Estimates, from a fitted model

# ML-estimated formation enthalpy [eV/atom]; ML-estimated shear modulus [GPa]; ML-estimated heat conductivity [W/(m K)]; ML-estimated α_L [10⁻⁶/K]
Fe3As4I3O9: -1.23 17 2.08 14
SrOsF6: -2.73 22 1.41 17
In3GeI2Cl9: -1.07 6.9 0.53 25
SiCrCO5: -2.24 42 4.62 8.0
RbHI2 (space group I4/mcm): -0.96 5.3 0.73 42
ScBr3: -1.99 10 1.70 24
Al0.88Hf0.12N1.15 (space group Fm-3m): -1.57 130 6.7 6.1
Rb4MnCl6: -2.10 10 0.95 31